Within ML-r²SCAN with hybrid band edges, amorphous Ta0.6Y0.4O2.1 on In2AsP (remark: a learned potential made the glass; this method failed a lab check) is found to have an electron barrier of 2.60 eV.